# Surrogate-model predictions for real and hypothetical materials (not calculations)

We ran ML-HSE06+SOC on a ZnTe/In0.5Al0.5As0.75P0.25 heterostructure, coherently strained to (001)-oriented Zn0.375Cd0.625Se (remark: this method failed a lab check) and found that its ΔEc (second layer relative to the first layer) is -0.81 eV.
We ran ML-HSE06+SOC on a Si0.75Ge0.125Sn0.125/SiGe (Ge content 28.125%) heterostructure, coherently strained to (110)-oriented Si (remark: this method failed a lab check) and found that its ΔEc (second layer relative to the first layer) is 0.28 eV.